These calculated values have been blurred a little, so none is exact.

Evaluating the migration barrier (along [0 0 1]) for v(Zr)-mediated Sc(Zr) diffusion in monoclinic zirconium dioxide (P2₁/c, monoclinic, 5- charge state) (remark: The guest and the vacancy have formal charges of one sign, so they may repel, and be kept together only by the definition) with approximate hybrid DFT (HSE06) gives 2.55 eV.
The approximate hybrid DFT (HSE06) result for the migration barrier (in all three dimensions) of Tiᵢ diffusion in cubic yttrium aluminum garnet (Ia3̄d, garnet, 2+ charge state, unpaired electrons: 2) is 0.84 eV.
Result for v(Ni)-mediated Pd(Ni) diffusion in cubic nickel (Fm3̄m, fcc), approximate DFT (r2SCAN) level, migration barrier (in all three dimensions): about 1.6 eV.
Approximate hybrid DFT (HSE06) puts the migration barrier (within the (0 0 1) plane) for Crᵢ diffusion in hexagonal aluminum nitride (P6₃mc, wurtzite, neutral charge state) (remark: At the highest saddle the closed shell isn't the lowest electronic state; If the spin changes on the way, to 4 unpaired electrons, the barrier in r2SCAN could be as low as 1.31 eV; If the spin changes on the way, to 4 unpaired electrons, the barrier in HSE06 could be as low as 1.23 eV; If the spin changes on the way, to 2 unpaired electrons, the barrier in r2SCAN in the smaller cell could be as low as 1.58 eV) at about 3.05 eV.
The migration barrier (along [1 0 -1]) obtained with approximate hybrid DFT (HSE06) for Znᵢ diffusion in cubic carbon (Fd3̄m, diamond-cubic, neutral charge state) (remark: At the lowest form the closed shell isn't the lowest electronic state; In r2SCAN, at the lowest form, the triplet lies only -0.04 eV from the closed shell before it relaxes, and no path was calculated in it) is 1.84 eV.
In this work, the migration barrier (in all three dimensions) for v(Sc)-mediated Ti(Sc) diffusion in cubic scandia (Ia3̄, bixbyite, 2- charge state) at the approximate DFT (r2SCAN) level is 2.94 eV.
Question: For v(Ti)-mediated Pd(Ti) diffusion in hexagonal titanium (P6₃/mmc, hcp), what is the migration barrier (within the (0 0 1) plane) in approximate DFT (r2SCAN)? Answer: 0.59 eV.
Entry for v(Ti)-mediated Re(Ti) diffusion in hexagonal titanium (P6₃/mmc, hcp): approximate DFT (r2SCAN) migration barrier (within the (0 0 1) plane) = 1.11 eV.
Approximate DFT (r2SCAN) predicts the migration barrier (in all three dimensions) for Auᵢ diffusion in orthorhombic yttrium trifluoride (Pnma, orthorhombic, 3+ charge state) to be about 1.21 eV.
The approximate DFT (r2SCAN) prediction for the migration barrier (within the (0 0 1) plane) of Hᵢ diffusion in hexagonal tungsten disulphide (P6₃/mmc, bulk 2H, 1+ charge state) is 0.38 eV.
For reference, the approximate hybrid DFT (HSE06) migration barrier (along [0 0 1]) for Wᵢ diffusion in tetragonal zirconium orthosilicate (I4₁/amd, zircon-type, 6+ charge state) is about 1.8 eV.
Entry for Cᵢ diffusion in rhombohedral aluminum oxide (R3̄c, corundum, 4+ charge state) (remark: r2SCAN's barrier changed by +0.65 eV from the smaller supercell to the larger, so it may not be converged in the cell's size): approximate DFT (r2SCAN) migration barrier (in all three dimensions) = about 4.79 eV.
Note on vanadium migration by the interstitial mechanism in MgO (Fm-3m, rock-salt, charge +3, unpaired electrons: 2) (remark: In r2SCAN a form with the displaced host atom further from the guest, or the host further rearranged, lies up to 0.7 eV below the lowest compact form): migration barrier (in all three dimensions) with approximate DFT (r2SCAN) is about 1.0 eV.
The predicted migration barrier (along [0 0 1]) for Cᵢ diffusion in orthorhombic hafnia (Pca2₁, polar orthorhombic, 4+ charge state), using approximate DFT (r2SCAN), is 0.99 eV.
For the migration barrier (within the (0 0 1) plane) for Ni migration by the interstitial mechanism in LiTaO3 (R3c, rhombohedral, charge 0), the approximate DFT (r2SCAN) value is 0.27 eV.
